All results below come from a machine-learned surrogate that estimates what the named method would give; none is a calculation or measurement. Some random noise has been added.

Within estimated HSE, the binding energy of the complex (positive means attraction) for neutral defects for a pair made of a P-on-O substitution and interstitial Zr in tetragonal germanium oxide comes to about 2.7 eV.
Density functional theory with estimated HSE puts the binding energy E_b for neutral pair from neutral constituents (> 0 is attractive) for a pair made of Mo on the Be site and Sb on the Be site in wurtzite BeO at 0.76 eV.
Estimated HSE puts the pairing energy (energy released on pairing) for neutral defects for a defect pair of a Ca dopant on a Ga site and a Pt dopant on a Ga site in Ga1 P1 at 0.3 eV.
This section concerns a Hf interstitial complexed with a W interstitial in molybdenite (MoS₂) (P6₃/mmc), whose binding energy of the complex (positive if bound) for neutral defects in estimated HSE is 0.9 eV.
